Estimated by a model fitted to DFT

monoclinic HfO2 (P21/c), As on O's site next to Mn on Hf's site by estimated DFT-HSE06 => E_bind (neutral pair from neutral constituents, energy released on pairing) 2.63 eV
m-zirconium oxide, pair made of a scandium-on-zirconium substitution and a carbon interstitial by estimated DFT-HSE06 => E_bind ((Sc_Zr-Cᵢ)⁰ formed from Sc_Zr⁻ + Cᵢ⁺, energy released on pairing) 0.59 eV